According to ML-HSE06 + spin-orbit coupling, a GaAs1−xSbx (x = 0.9375)/InxGa1−xAs (x = 0.9375) heterostructure grown on InAs(110) (remark: this method failed a lab check) has a ΔEv (GaAs0.0625Sb0.9375 relative to In0.9375Ga0.0625As) of 0.58 eV.

At the ML-r2SCAN meta-GGA level, Mg4NiRh6As6 (magnesium nickel rhodium arsenide) [P321] shows a formation energy from the elements of -0.63 eV per atom.